Neural-network predictions for real and hypothetical materials.

We ran ML-r2SCAN+rVV10 on monolayer WSe2 in contact with CuZn (110) and found that its unrelaxed work of adhesion is 0.56 J/m².